Estimated by a model fitted to DFT

Calculations on Pm-3m CoGa(110) on P4mm PbTiO3(100) with surrogate r2SCAN+rVV10 (remark: this method failed a lab check: work of separation) yield a work of separation of 1.33 J/m².
With surrogate r2SCAN+rVV10, we obtain for orthorhombic NiSi(111) grown on δ-NbN(100) a work of separation of 2.58 J/m².
With surrogate r2SCAN+rVV10, we obtain for hexagonal WC(10-10) grown on tetragonal Ba2ZrO4(110) (remark: this method failed a lab check: work of separation) a work of separation of 1.36 J/m².
Calculations on Pnnm CuSe2(001) on P63/mmc Ti2GaC(0001) with surrogate r2SCAN+rVV10 yield a work of separation of 4.25 J/m².
Calculations on hexagonal V2AlC(0001) grown on cubic GaP(111)B with surrogate r2SCAN+rVV10 (remark: this method failed a lab check: work of separation) yield a work of separation of 3.83 J/m².
Calculations on fcc Ag(111) grown on rock-salt TbAs(100) with surrogate r2SCAN+rVV10 yield a work of separation of 1.32 J/m².
With surrogate r2SCAN+rVV10, we obtain for C49 ZrSi2(021) grown on L12 VIr3(110) a work of separation of 4.69 J/m².
Calculations on fcc Rh(110) grown on cubic PdCu3(110) with surrogate r2SCAN+rVV10 yield a work of separation of 5.01 J/m².
Calculations on cubic ZnSe(100) grown on tetragonal K2MgH4(001) with surrogate r2SCAN+rVV10 yield a work of separation of 0.76 J/m².
With surrogate r2SCAN+rVV10, we obtain for cubic Co2MnSi(111) grown on monoclinic As2Te3(100) (remark: this method failed a lab check: work of separation) a work of separation of 2.97 J/m².
With surrogate r2SCAN+rVV10, we obtain for P-3m1 Mg3Sb2(0001) on I222 Ag2BaSnS4(100) a work of separation of 0.49 J/m².
Calculations on Ce(111) deposited on rock salt-type NbN(110) with surrogate r2SCAN+rVV10 (remark: this method has passed no lab check, and failed one on pairs that react) yield a work of separation of 3.59 J/m².
With surrogate r2SCAN+rVV10, we obtain for tetragonal Ba2ZnN2(110) grown on tetragonal Ga2Te5(100) a work of separation of 0.5 J/m².
Calculations on hexagonal WC(10-10) grown on cubic LuS(100) with surrogate r2SCAN+rVV10 yield a work of separation of 3.18 J/m².
With surrogate r2SCAN+rVV10, we obtain for cubic ZnS(110) grown on orthorhombic LaGaO3(110) a work of separation of 0.78 J/m².
With surrogate r2SCAN+rVV10, we obtain for tetragonal ThOS(001) grown on orthorhombic BiInO3(100) a work of separation of 0.93 J/m².
Calculations on rhombohedral Bi(01-12) grown on cubic RuSi(110) with surrogate r2SCAN+rVV10 (remark: this method failed a lab check: work of separation) yield a work of separation of 1.77 J/m².
Calculations on rock-salt TbN(100) grown on β-KBiS2(11-20) with surrogate r2SCAN+rVV10 yield a work of separation of 0.66 J/m².
With surrogate r2SCAN+rVV10, we obtain for Fm-3m Pt(111) on R-3 YI3(0001) (remark: this method failed a lab check: work of separation) a work of separation of 0.59 J/m².
With surrogate r2SCAN+rVV10, we obtain for Ba(110) deposited on V-terminated cubic perovskite-type SrVO3(001) (remark: this method has passed no lab check, and failed one on pairs that react) a work of separation of 2.14 J/m².
With surrogate r2SCAN+rVV10, we obtain for P6/mmm YSi2(10-10) on P4/nmm TaMoN(001) a work of separation of 1.25 J/m².
Calculations on cubic BaNbO3(110) grown on Chevrel-phase Mo3Te4(11-20) with surrogate r2SCAN+rVV10 yield a work of separation of 0.93 J/m².
Calculations on orthorhombic Pd7Se4(010) grown on cubic Ar(110) with surrogate r2SCAN+rVV10 (remark: this method failed a lab check: work of separation) yield a work of separation of 0.17 J/m².
With surrogate r2SCAN+rVV10, we obtain for L21 Co2MnAl(100) grown on rock-salt ErAs(100) a work of separation of 2.88 J/m².